orthorhombic K2CdO2 (No. 60), O vacancy (V_O) by ML-HSE06 (remark: further charges may be stable) => transition level above valence band (+1/0) 1.75 eV
monoclinic Li2Ti6O13 (No. 12), Cl incorporated on the O sublattice (Cl_O) by ML-HSE06 (remark: further charges may be stable) => transition level above valence band (+1/0) 3.94 eV
triclinic YHo2ScTe2O4 (No. 2), Te vacancy (V_Te) by ML-DD-RSH-CAM (remark: further charges may be stable; 4f levels left out) => transition level above valence band (+1/0) 1.87 eV
NaTaO3 (C2/m), Os on Ta's site by ML-r2SCAN with HSE06 band edges (remark: further charges may be stable) => transition level above valence band (+1/0) 2.37 eV
HfTiO4 (I41/a), interstitial H by ML-DD-RSH-CAM (remark: further charges may be stable) => transition level above valence band (+1/0) 4.12 eV
Sr3Mg6Ga6Ge6As20 (I-4), As vacancy by ML-HSE06 (remark: further charges may be stable) => transition level above valence band (+1/0) 0.46 eV
tetragonal CuGa3As2Te2 (No. 115), Mg incorporated on the Ga sublattice (Mg_Ga) by ML-HSE06 (remark: further charges may be stable) => transition level above valence band (+1/0) 0.01 eV
SrFe2O4 (P21/c), interstitial O by ML-r2SCAN with HSE06 band edges (remark: further charges may be stable) => transition level above valence band (+1/0) 0.98 eV
rhombohedral Na2Ta4S11 (No. 167), W incorporated on the Ta sublattice (W_Ta) by ML-DD-RSH-CAM (remark: further charges may be stable) => transition level above valence band (+1/0) 1.24 eV
cubic Na2Se (No. 225), F incorporated on the Se sublattice (F_Se) by ML-HSE06 (remark: further charges may be stable) => transition level above valence band (+1/0) 2.62 eV
trigonal Li2Pt(IO3)6 (No. 143), Na in an interstitial position (Na_i) by ML-DD-RSH-CAM (remark: further charges may be stable) => transition level above valence band (+1/0) 3.33 eV
monoclinic GeS2 (No. 14), Cl incorporated on the S sublattice (Cl_S) by ML-r2SCAN+rVV10 with HSE06 band edges (remark: further charges may be stable) => transition level above valence band (+1/0) 2.02 eV
orthorhombic KBF4 (No. 62), F vacancy (V_F) by ML-HSE06 (remark: further charges may be stable) => transition level above valence band (+1/0) 7.36 eV
monoclinic double perovskite Sr2InNbO6, La incorporated on the Sr sublattice (La_Sr) by ML-r2SCAN with HSE06 band edges (remark: further charges may be stable) => transition level above valence band (+1/0) 4.46 eV
rhombohedral Ca6CoVN6 (No. 146), La incorporated on the Ca sublattice (La_Ca) by ML-r2SCAN with HSE06 band edges (remark: further charges may be stable) => transition level above valence band (+1/0) 1.44 eV
orthorhombic ordered Cd0.5Zn0.5O (No. 33), Cr incorporated on the Cd sublattice (Cr_Cd) by ML-DD-RSH-CAM (remark: further charges may be stable) => transition level above valence band (+1/0) 2.21 eV